Rough figures, taken from calculations and perturbed at random

At the approximate HSE06 level, Li on Be's site next to interstitial H in α-BeO shows a binding energy when E_F lies at the valence band's top of 0.12 eV.

According to approximate HSE06, the Ca_Zr-Cl_O complex in monoclinic ZrO2 has a binding energy of the -1 complex of 1.31 eV.

At the approximate HSE06 level, the Zr_Si-O_i pair in alpha-quartz SiO2 (P3221) shows a fixed-charge binding energy for Zr_Si(0) + O_i(-1) → Zr_Si–O_i(-1) of 0.85 eV.

According to approximate HSE06, a nearest-neighbor pair of a Ta atom occupying a Hf site and substitutional Al on the Hf sublattice in polar orthorhombic HfO2 has a binding energy of the neutral pair of 3.5 eV.